Predictions of a model fitted to DFT for materials that may not exist (not first-principles results).

LiZnBaGaS₄ [Pc] by ML-r2SCAN => electronic permittivity by r2SCAN 4.77
Zr3In3GaN8 [R-3], interstitial N by ML-r²SCAN+rVV10 with HSE06 band edges (remark: further charges may be stable) => transition level above valence band (+1/0) 1.09 eV
LaLu₅Sc₁₀O₂₄ [C2] by ML-r2SCAN => hole mass 4.9 m_e
BeZrSiO₅ [P2₁/c], Si-on-Be antisite, Δμ at the growth limit of lowest defect ΔHf by ML-r²SCAN with HSE06 band edges (remark: further charges may be stable) => formation energy with Fermi level in mid gap -1.14 eV
ordered Mg₀.₆Zn₀.₄O [C2/m], absolute temperature 300 K by ML-r2SCAN => isotopically pure lattice thermal conductivity 12.2 W/(m K)
BaCa3Lu8O16 [Pmn21], (010) surface by ML-r2SCAN => ionization energy 5.34 eV
Ag₃GeS₄ [I-42m] by ML-r2SCAN => bulk modulus 63 GPa
Cu(001)/RhSi(110) by ML-r²SCAN+rVV10 (remark: this method failed a lab check) => work of separation 3.00 J/m²